{"formula": "Ni3Ge(100)/ZnGa2S4(100) stack", "xc": "ML-r2SCAN+rVV10", "shortest interfacial contact distance [Å]": 2.12}
{"formula": "FrLaO8W2", "sg": "No. 12", "xc": "ML-DFT (r2SCAN)", "S-wave velocity VS [km/s]": 2.13}
{"formula": "CsN2", "sg": "P21/c", "xc": "ML-r2SCAN+rVV10", "vibrational free energy F_vib at T = 600 K [meV/atom]": -128}
{"formula": "AsI2O18Sb2Ti2V3", "sg": "No. 85", "xc": "ML-r2SCAN+rVV10", "Young's modulus [GPa]": 82}
{"formula": "CsCu2Hf4Rh2", "sg": "No. 143", "xc": "ML-DFT (r2SCAN)", "imaginary part of the interband dielectric function at 1.5 eV": 20.0}
{"formula": "As4GeSe20Si4", "sg": "No. 15", "xc": "ML-r2SCAN+rVV10 shifted to the HSE06 gap", "linear absorption coefficient (direct transitions, 589 nm) [per μm]": 0.2}
{"formula": "HfRb2S2Se", "sg": "No. 63", "xc": "ML-DFT (r2SCAN)", "non-SOC r2SCAN band gap [eV]": 2.08}
{"formula": "Ac2MgCu4Sn6Pd4", "sg": "I-42m", "xc": "ML-DFT (r2SCAN)", "imaginary part of the interband dielectric function at 2 eV": 14.9}
{"formula": "ZnCuPt2O6", "sg": "Cmmm", "xc": "ML-DFT (r2SCAN)", "V/N [Å³/atom]": 10.9}
{"formula": "C4CuLa8", "sg": "No. 12", "xc": "ML-DFT (r2SCAN)", "degree of spin polarization of the current [%]": -1}
{"formula": "CaCd3Cu8", "sg": "No. 156", "xc": "ML-DFT (r2SCAN)", "lowest plasma frequency ωp [eV]": 4.65}
{"formula": "monoclinic Ga2O3(100)/AlGa3N4(010) [wurtzite (11-20)] stack", "xc": "ML-r2SCAN+rVV10", "interface dipole potential step ΔV [eV]": -0.04}
{"formula": "Al2AsPt2Rh3", "sg": "No. 99", "xc": "ML-DFT (r2SCAN)", "bulk modulus [GPa]": 211}
{"formula": "Ca2F6P2S4Sn", "sg": "No. 2", "xc": "ML-r2SCAN+rVV10", "Young's modulus [GPa]": 33.1}
{"formula": "IrP8Rh3", "sg": "No. 2", "xc": "ML-DFT (r2SCAN)", "ε_ionic": 5.9}
{"formula": "C30H22Br2CuN2O12", "sg": "No. 2", "xc": "ML-r2SCAN+rVV10", "energy separation to the next valence band of the same spin [eV]": 0.393}